Compound & Space group & Case & Functional & Remark & Result \\
\hline
Co(0001) deposited on spinel-type ZnGa$_{2}$O$_{4}$(001) & - & - & ML-r²SCAN+rVV10 with HSE06 band edges & - & electron barrier 1.12 eV \\
BL CoCl$_{3}$ & - & - & ML-r²SCAN+rVV10 & this method failed a lab check & work of separation 0.208 J/m² \\
Y(0001) deposited on TiO$_{2}$(100) (rutile type) & - & - & ML-r²SCAN+rVV10 & this method failed a lab check & work of separation 2.82 J/m² \\
In$_{0.75}$Ga$_{0.25}$As$_{0.8125}$Sb$_{0.1875}$/CdS$_{0.625}$Se$_{0.375}$ heterostructure on a (110) MgSe substrate & - & - & ML-HSE06 with spin–orbit coupling & this method failed a lab check & electron barrier from the first layer into the second 0.07 eV \\
amorphous B67Al33 oxynitride with 32% N & - & - & ML-r²SCAN with HSE06's shift & a learned potential made the glass; this method failed a lab check & estimated Tauc gap 5.31 eV \\
Si31TaAsTe7Se24 & Cm & (001) surface & ML-r²SCAN+rVV10 & - & surface energy 0.20 J/m² \\
CaBaO2 & P63/mmc & - & ML-r2SCAN & - & bulk modulus 88 GPa \\
Na$_{2}$Nb$_{4}$O$_{11}$ & R$\bar{3}$c, No. 167 & - & ML-r2SCAN & - & static permittivity 82 \\
β-Ga$_{2}$O$_{3}$/β-Al$_{1.5}$Ga$_{0.5}$O$_{3}$ heterostructure on a (001) β-Ga$_{2}$O$_{3}$ substrate & - & - & an ML model of a dielectric-dependent hybrid with spin–orbit coupling & this method failed a lab check & hole barrier from the first layer into the second 0.28 eV \\
ordered NbFeSn$_{0.5}$Ge$_{0.5}$Ru & F$\bar{4}$3m, No. 216 & - & ML-r2SCAN & - & plasma frequency 1.91 eV \\
Mn14H8O4 & P21/c & - & ML-HSE06 & - & estimated band gap 0.65 eV \\
amorphous As49Ta44Ti7 oxide & - & - & ML-r2SCAN & a learned potential made the glass & static dielectric constant 14.2 \\
Ba$_{2}$Si$_{3}$O$_{8}$ & P2$_{1}$/c, No. 14 & N-on-O substitution (N$_{\mathrm{O}}$) & ML-r²SCAN with HSE06 band edges & further charges may be stable & transition level above valence band (0/-1) 2.27 eV \\
TlCrGeO4 & Pm & - & ML-r²SCAN+rVV10 & - & hole mass 2.54 m_e \\
BaGdGaS4 & P21/m & - & ML-HSE06 & - & estimated band gap 2.65 eV \\
melt-quenched amorphous Si-K-Na-P-O (cation ratio Si:K:Na:P = 45:39:10:6) & - & - & ML-r²SCAN with HSE06's shift & a learned potential made the glass; this method failed a lab check & estimated Tauc gap 5.63 eV \\